Rough figures, taken from calculations and perturbed at random

Q: What does approximate HSE06 hybrid DFT give for the aluminum-nitrogen pair (Al_Hf–N_O) in Hf1 O2 (space group Pca2₁, orthorhombic)?
A: The Eb (positive = bound) for (Al_Hf-N_O)⁻ from Al_Hf⁻ + N_O⁰ is 0.59 eV.